Q: What does ML-DFT (r2SCAN) give for rhombohedral Mo1 N8 Nb4 Ti3 (space group R-3m)?
A: The predicted band gap is 0.00 eV.

Task: estimate the ML-r2SCAN+U result for monoclinic F6 Ga1 Ge1 Mn1 (space group Cc).
Answer: predicted band gap 3.97 eV

Q: What does ML-r2SCAN+rVV10 give for ZrSe2Cl2 (space group P-1)?
A: The predicted band gap is 1.26 eV.

Q: What does ML-DFT (r2SCAN) give for monoclinic Sn1 Te1 Th2 (space group C2/m)?
A: The predicted band gap is 0.00 eV.